compound & symmetry & case & functional & remark & result \\
\hline
amorphous 61.9HfO2·24.3SiO2·10.5Al2O3·3.3MgO & - & - & ML-r²SCAN & a learned potential made the glass & static k value 12.7 \\
CdZn2Se3 & Imm2 & temperature: 300 & ML-r²SCAN & - & isotropic average of the lattice thermal conductivity tensor at 300 K without isotopic disorder (phonon Boltzmann equation, r2SCAN meta-GGA) 7.9 W m-1 K-1 \\
YBiAl2O6 & P21/m & - & ML-r²SCAN & - & bulk modulus B_0 204 GPa \\
MgS/InxGa1−xAs (x = 0.4375), pseudomorphic on AlAs(001) & - & - & ML-HSE06 + spin-orbit coupling & this method failed a lab check & band offset VBM(MgS) − VBM(In0.4375Ga0.5625As) -2.49 eV \\
Y2AlGa2Pd2 & Immm & - & ML-r²SCAN & - & formation enthalpy -0.87 eV/atom \\
Ti2Cu3/ZnO (10-10) & - & - & ML-r²SCAN with HSE06 band edges & this method failed a lab check & φ_Bn -0.25 eV \\
CuAu (101)/Zr-terminated CaZrO3 (010) interface & - & - & ML-r²SCAN+rVV10 with HSE06 band edges & - & φ_Bn 2.53 eV \\
TlCdInBr6 & P-31c & - & ML-r²SCAN+rVV10 & - & formation enthalpy -1.00 eV/atom \\
Y2Ni4CoGe3 & P-4m2 & - & ML-r²SCAN & - & ħω_p 3.08 eV \\
Sc2ZrO5 & Cc & vacancy-mediated O self-diffusion, ion charge: -2, path: the easiest & ML-r²SCAN on a learned potential's paths & - & migration energy 0.83 eV \\
elemental silicon & I4_1/amd & Zn in dilute solid solution & ML-r²SCAN & - & enthalpy of solution from the pure element 0.65 eV \\
SrZrxGe1−xO3 (x = 0.25)/PbTiO3, pseudomorphic on K0.5Na0.5NbO3(001) & - & - & an ML model of a dielectric-dependent hybrid + spin-orbit coupling & this method failed a lab check & band offset CBM(PbTiO3) − CBM(SrZr0.25Ge0.75O3) -1.04 eV \\
Fr2Na3Tl3OsCl18 & P-1 & - & ML-r²SCAN+rVV10 & - & rigidity modulus 6.6 GPa \\
InF2 & Fmm2 & - & ML-HSE06+D3 & - & estimated bandgap 2.63 eV \\
BaLi2GeTe4 & I222 & (411) surface & ML-r²SCAN & - & E_vac − E_VBM 5.13 eV \\
YScN2 & Pna2_1 & neutral Va_N defect, under nitrogen-rich conditions & ML-r²SCAN & - & energy of formation 4.11 eV \\